Machine-learning estimates, not calculations

Si, F on Si moving with a neighbouring V_Si carrying total charge +1, diamond-cubic | surrogate r2SCAN | migration barrier 2.46 eV
ZrN (space group Fm-3m), vacancy-mediated Ba_Zr (V_Zr partner), rock-salt | surrogate r2SCAN | migration enthalpy 3.66 eV